Estimated by a model fitted to DFT

zinc-blende GaP (space group F-43m), B_Ga-Cd_Ga pair
functional: ML-HSE06
binding energy when E_F lies at the valence band's top: 0.13 eV

zinc-blende ZnSe, Se_Zn substitution next to an extra, interstitial potassium atom
functional: estimated HSE06
binding energy (positive if they attract) (Se_Zn(-2) + K_i(+1) → Se_Zn–K_i(-1)): 1.26 eV

wurtzite AlN (space group P63mc), nearest-neighbour configuration of the Ge_Al substitutional defect and interstitial K
functional: surrogate HSE06
fixed-charge binding energy (q = +2): -0.52 eV

monoclinic ZrO2, complex of a N_O substitution and a Li_i interstitial
functional: ML-HSE06
complex binding energy, N_O(+5) + Li_i(+1) → N_O–Li_i(+6): -0.24 eV

zinc-blende AlAs (space group F-43m), Ga on As's site next to Mg on Al's site
functional: ML-predicted HSE06
binding energy associated with Ga_As(-1) + Mg_Al(-1) → Ga_As–Mg_Al(-2): -0.39 eV

bixbyite In2O3 (space group Ia-3), Mo occupying one In site directly beside an extra Li atom between lattice sites
functional: estimated HSE06
binding energy associated with Mo_In(+1) + Li_i(+1) → Mo_In–Li_i(+2): -0.32 eV

antiferrodistortive SrTiO3, extra H atom between lattice sites with the Co interstitial as its nearest neighbour
functional: estimated HSE06
equilibrium binding energy at the host's own trapped hole's level: 0.04 eV

4H-SiC (space group P63mc), B_C substitution next to Ge substituting for C
functional: ML-HSE06
pair binding energy at total charge -1: 0.03 eV